Q: What does ML-r²SCAN give for crystalline Rh3Ti on amorphous ZrO2 with 2 O/nm² between them (remark: a learned potential made the glass; this method failed a lab check)?
A: The effective work function is 4.45 eV.

Q: What does ML-r²SCAN give for a dilute Zn solute in Mo (Im-3m)?
A: The dissolution energy from the elemental solute is 0.47 eV.

Task: estimate the ML-HSE result for BaFe2CoBi3O10 (C2/c, No. 15).
Answer: high-frequency dielectric constant 5.58

Q: What does ML-r²SCAN give for InH3 (indium trihydride) (Pnnm, No. 58) (remark: without LO-TO splitting)?
A: The ω_max(Γ) is 2155 cm^-1.

Task: estimate the ML-r²SCAN+rVV10 result for Au(001) on SnO(001) (litharge structure) (remark: this method failed a lab check).
Answer: work of separation 1.24 J/m²

Task: estimate the ML-r²SCAN result for intermetallic Sr2AgPd3Rh4 (P-4m2, No. 115).
Answer: compression modulus 119 GPa

Task: estimate the ML-r²SCAN+rVV10 result for a (10-11) slab of ScGaO3 (scandium gallium oxide) (P63/mmc, No. 194).
Answer: specific surface energy 1.61 J/m²

Q: What does ML-r²SCAN+U give for GeHf2O6 (P-1) (at 300 K)?
A: The isotopically pure lattice thermal conductivity is 7.0 W/(m·K).

Q: What does ML-r²SCAN+rVV10 give for the (103) surface of AgInTe2 (I-42d)?
A: The ionization energy is 5.25 eV.

Task: estimate the ML-r²SCAN result for a (0001) slab of Ta4W4C3N3 (P-3m1, No. 164).
Answer: work function Φ 5.71 eV

Task: estimate the ML-r²SCAN result for one cobalt and one nickel atom with their lattice sites swapped in intermetallic CoNi7 (P-6m2, No. 187) (charge: 0).
Answer: total energy change on exchanging the positions of two nearby atoms -0.15 eV

Task: estimate the ML-r²SCAN result for a neutral Fe vacancy defect (Vac_Fe) in LaY2Fe2B2 (lanthanum yttrium iron boride) (R3m, No. 160) (Fe-rich growth conditions).
Answer: ΔEf 1.35 eV

Q: What does ML-r²SCAN+rVV10 give for a (211) slab of ordered Sn0.25Ge0.5Si0.25 (I-42d, No. 122)?
A: The specific surface energy is 1.14 J/m².

Q: What does ML-r²SCAN with HSE06 band edges give for P on the In site (P_In) in intermetallic MgZrIrIn (F-43m, No. 216) (remark: further charges may be stable)?
A: The (+1/0) donor level above the valence band is 0.78 eV.

Task: estimate the ML-r²SCAN+rVV10 with HSE06 band edges result for a LiI(100) [Fm-3m]/La2O2S(0001) [P-3m1] stack.
Answer: valence-band edge of LiI above that of La2O2S 0.30 eV

Task: estimate the ML-HSE result for InAl2RhO6 (indium aluminum rhodium oxide) (R3, No. 146).
Answer: estimated bandgap 3.95 eV